Machine-learning estimates for materials that may not exist (not first-principles results):

* CaPt2Zn2 intermetallic (I4/mmm): ML-r²SCAN+rVV10 plasma energy 4.87 eV
* amorphous calcium-lead-carbon-oxygen (67 at.% Ca, 16 at.% Pb, 13 at.% C and 4 at.% O, 2.024 g/cm3): ML-r²SCAN+rVV10 (remark: a learned potential made the glass) Young's modulus E 32.8 GPa